Estimated by a model fitted to DFT

HfO2 (Pca21), Be on Hf's site next to Nb on Hf's site by ML-predicted HSE06 → pairing energy (Be_Hf^+ + Nb_Hf^+ → (Be_Hf–Nb_Hf)^2+, positive if bound) 0.37 eV
4H-SiC (P63mc), B on C's site next to Mn on Si's site by ML-HSE06 → pairing energy (B_C^+ + Mn_Si^+ → (B_C–Mn_Si)^2+, positive if bound) 1.03 eV
alpha-quartz SiO2 (P3221), Cu on Si's site next to Ga on O's site by estimated HSE06 → pairing energy (Cu_Si^0 + Ga_O^3+ → (Cu_Si–Ga_O)^3+, positive if bound) 7.17 eV
alpha-Al2O3 (R-3c), Y incorporated on the Al sublattice adjacent to an interstitial Fe atom by ML-predicted HSE06 → pairing energy (Y_Al^0 + Fe_i^3+ → (Y_Al–Fe_i)^3+, positive if bound) 0.29 eV